Task: estimate the ML-DFT-r2SCAN result for a film of SbTa on SiO2 (remark: a learned potential made the glass).
Answer: work of adhesion Wad for rigid separation 0.08 J/m2

Q: What does ML-r2SCAN0 give for Ca2Sn2GeO8 (space group No. 62)?
A: The predicted Eg is 5.45 eV.

Q: What does ML-DFT-HSE06 give for TlMgAsO4·6H2O (space group No. 31)?
A: The electronic part of the relative permittivity (εel) is 2.55.

Q: What does ML-DFT-HSE06 give for Fr4K2SiSn2S12 (space group No. 2)?
A: The predicted Eg is 3.13 eV.

Q: What does ML-DFT-r2SCAN give for LaPd2As2 (lanthanum palladium arsenide) (space group No. 129)?
A: The bulk elastic modulus is 116 GPa.

Q: What does ML-r2SCAN+rVV10 with HSE06 band edges give for R-3m TlErS2(0001) on P4/nmm NdOCl(001) (remark: 4f levels left out)?
A: The valence band offset (TlErS2 relative to NdOCl) is 3.91 eV.

Task: estimate the ML-DFT-HSE06 result for melt-quenched amorphous As29S71 (remark: a learned potential made the glass).
Answer: predicted Eg (without band tails) 2.80 eV

Q: What does ML-r2SCAN+rVV10 give for Pmmn RuB2(110) on a Cmc2_1 SrBi2Ta2O9(100) substrate, coincidence cell 2 (remark: this method failed a lab check)?
A: The separation work is 2.07 J/m2.

Task: estimate the ML-DFT-r2SCAN result for the neutral Ga vacancy in Mg-Zn-Ga compound MgZnGa (space group No. 186) (at the Ga-rich extreme).
Answer: formation enthalpy 0.77 eV

Task: estimate the ML-DFT-r2SCAN result for rhombohedral dysprosium oxide fluoride (remark: 4f levels left out).
Answer: predicted Eg 5.59 eV

Task: estimate the ML-r2SCANh result for C13H11NO4 (space group No. 2).
Answer: ε(0) 4.14

Task: estimate the ML-r2SCAN on a learned potential's paths result for migration of the C vacancy in Zr7SiC8 (space group No. 225) (path: the easiest).
Answer: migration energy ΔEm 3.19 eV

Task: estimate the ML-DFT-r2SCAN result for Li4MgO3 (lithium magnesium oxide) (space group No. 166).
Answer: conduction-band effective mass 0.58 mₑ

Q: What does ML-DFT-r2SCAN give for Nb2BeSi (niobium beryllium silicide) (space group No. 38)?
A: The predicted Eg is 0.00 eV.

Q: What does ML-DFT-r2SCAN give for Dy3TlSiS7 (space group No. 173) (remark: without LO-TO splitting)?
A: The highest-frequency Γ mode without LO–TO splitting is 548 1/cm.

Task: estimate the ML-DFT-r2SCAN result for the Be impurity in Rh at T = 500 K.
Answer: ΔG_seg (bulk → GB) -0.60 eV

Q: What does ML-DFT-r2SCAN give for ScPdPtSn (space group F-43m)?
A: The bulk elastic modulus is 148 GPa.

Q: What does ML-DFT-r2SCAN give for CaLa2Y3AlIn3 (space group No. 11)?
A: The ρ(300 K) is 154 μΩ cm.

Task: estimate the ML-DFT-r2SCAN result for the neutral Al vacancy in Zr4AlN (zirconium aluminum nitride) (space group No. 12) (at the Al-rich extreme).
Answer: formation enthalpy 3.06 eV

Task: estimate the ML-DFT-r2SCAN result for Sr6SnH12Ir2 (space group R-3c).
Answer: electronic part of the relative permittivity (εel) 5.68

Q: What does ML-DFT-HSE06 give for a (111)-oriented copper silicofluoride surface (space group No. 2) (from the bulk band edges)?
A: The E_vac − E_VBM is 10.29 eV.

Task: estimate the ML-r2SCAN+rVV10 with HSE06 band edges result for the Fm-3m Al(100)/Aem2 Bi2TeO5(100) interface (remark: this method failed a lab check).
Answer: Schottky barrier height for electrons 0.45 eV

Q: What does ML-r2SCAN+rVV10 with HSE06 band edges give for the C2/m NbTe2(10-1)/Imm2 SrSi6N8(100) interface (remark: this method failed a lab check)?
A: The Schottky barrier height for electrons is 1.94 eV.

Q: What does ML-DFT-r2SCAN give for the (100) surface plane of Sr2DyNbO6 (strontium dysprosium niobium oxide) (space group No. 44) (remark: 4f levels left out)?
A: The E_vac − E_VBM is 5.51 eV.